Neural-network predictions for materials that may not exist (not first-principles results)

When the ZrSi–Ga2AsP(110) interface is calculated with ML-r²SCAN, the interfacial energy is 0.58 J m-2.